# ML estimates for possibly hypothetical materials

We ran ML-HSE06 hybrid DFT on the (101) Tl3CrCl6 surface (space group P4_2/m) (from the bulk band edges) and found that its valence band maximum below the vacuum level is 6.87 eV. We ran ML-r²SCAN+rVV10 on the (20-1) Si3TeSe2O3 surface (space group C2/m) (from the bulk band edges) and found that its valence band maximum below the vacuum level is 6.20 eV. When the (001) Ba5Hf4S13 surface (space group I4/mmm) (from the bulk band edges) is calculated with ML-r2SCAN meta-GGA, the valence band maximum below the vacuum level is 4.29 eV. When the (11-20) SiCO4 surface (space group P6_222) (from the bulk band edges) is calculated with ML-r2SCAN meta-GGA, the valence band maximum below the vacuum level is 9.12 eV.